Machine-learning estimates, not calculations

surrogate r²SCAN+rVV10 predicts that a Cr₃C(010)/Ni₃B(010) stack has a separation work of 7.16 J m-2.
surrogate r²SCAN+rVV10 predicts that a NaLuS₂(101̄4)/ZrGeTe₄(010) stack has a separation work of 0.29 J m-2.